Neural-network predictions (not simulated directly):

Pr3Ni2Ru2P4 [P-3m1] was studied in ML-DFT (r2SCAN), where its imaginary dielectric function ε2 (interband only) at 3 eV equals 9.9.
Within ML-r2SCAN+U, Ba8In5Ta5O27 [P-3m1] is found to have a phonon free energy at 200 K of 39.3 meV per atom.
Within ML-DFT (r2SCAN), LaHf4ZrTa2Sb3Au [P-3m1] is found to have a N(EF) with SOC of 0.539 per eV per atom.
Within ML-DFT (r2SCAN), NaLa2TaO6 [P21/c] is found to have a highest phonon frequency ω_max of 728 cm^-1.